1. O-terminated PtCoO2 (0001) (delafossite type) with a Sr (111) overlayer: ML-r²SCAN+rVV10 (remark: this method failed a lab check) work of separation W_sep 3.8 J/m^2
2. β-AlGaO3/β-Al1.5In0.25Ga0.25O3 interface on a (010) β-Al1.25Ga0.75O3 substrate: an ML model of a dielectric-dependent hybrid + SOC (remark: this method failed a lab check) band offset CBM(β-Al1.5In0.25Ga0.25O3) − CBM(β-AlGaO3) -0.2 eV
3. VCoP in P-62m, (11-21) face: ML-r²SCAN r2SCAN-calculated oxygen adsorption energy ΔE_O -1.9 eV
4. MoMn4Ge3 in I4/mcm, (0 0 1) face: ML-r²SCAN work function Φ 4.1 eV
5. amorphous SiO2/HfO2 with an oxide layer of 75% Dy and 25% Lu: ML-r²SCAN (remark: a learned potential made the glass; this method failed a lab check; the HfO2 is largely crystalline) threshold-voltage change (ΔV_TH) -0.35 V
6. Ba(C6H4O2N)(NO3) in P-1: ML-r²SCAN+rVV10 electron effective mass m* 6 m_e
7. glassy ZrO2-Nb2O5-Y2O3 (molar ratio 78:15.9:6.1): ML-r²SCAN+rVV10 (remark: a learned potential made the glass) elastic modulus 123 GPa
8. Ag3BiSe3 in R-3: ML-HSE06 with spin-orbit coupling where it matters, averaged at 300 K, over all directions average hole effective mass (HSE06) 0.6 m_e